# Machine-learning estimates for real and hypothetical materials (not first-principles results)

Formula  Space group  Case  Method  Remark  Result
pyrochlore lanthanum stannate  -  -  ML-r2SCAN  -  G-modulus 87 GPa
Ra₈Tb₄Ta₃NbO₂₄  P4₂/mmc  -  ML-r2SCAN  -  static dielectric constant κ 46.4
Ba₂MgGa₂P₄  C2/m  germanium at the phosphorus position (Ge_P)  ML-r2SCAN with HSE06 band edges  further charges may be stable  (+/0) defect level above the top of the valence band 0.17 eV
Hf₈C₄N₃  C2/m  neutral nitrogen-site vacancy (V_N), nitrogen-rich environment  ML-r2SCAN  -  formation enthalpy 3.64 eV
Pa-3 MgTe2(110) on F-43m SiGe(110)  -  -  ML-r2SCAN+rVV10 with HSE06 band edges  -  ΔE_v (MgTe₂ relative to SiGe) -0.80 eV
Ta₃Ir₄Al  P4/mmm  -  ML-r2SCAN  -  plasma frequency 6.66 eV
Si₂OPSeF(2 0 3) surface  Pca2₁  -  ML-r2SCAN+rVV10  -  E_surf 0.31 J m⁻²
a-Ta₂O₅–ZrO₂–Al₂O₃ (51.2 mol% Ta₂O₅, 45 mol% ZrO₂, 3.9 mol% Al₂O₃)  -  -  ML-r2SCAN+rVV10  a learned potential made the glass  energy of formation -3.20 eV atom⁻¹
PdIr₂S₄(1 0 0) surface  P2₁/c  -  ML-r2SCAN+rVV10  -  ionization energy 5.45 eV
Y₃O₄Br  Cmcm  lanthanum at the yttrium position (La_Y)  ML-HSE06  further charges may be stable  (0/-) defect level above the top of the valence band 5.71 eV
AuGaZrO₄  P2/c  -  ML-r2SCAN  -  hole effective mass 0.86 m_e
Al₄Si₂Sn₆Bi₃As  C2  V_As migration, path: the easiest  ML-HSE06 on a learned potential's paths  -  migration barrier E_m 1.93 eV
body-centered cubic Na(100)/hexagonal NbSe₂(0001) junction  -  -  ML-r2SCAN+rVV10  this method failed a lab check  ideal work of separation (W_sep) 1.48 J m⁻²
molybdenum containing dissolved technetium at 600 kelvin  -  -  ML-r2SCAN  -  Gibbs free energy of grain boundary segregation -0.37 eV
MgCN2  R-3m  -  ML-r2SCAN  -  optical dielectric constant 3.20
FeCu3Ag8Br12  P-3m1  -  ML-r2SCAN+rVV10  -  hole effective mass 1.64 m_e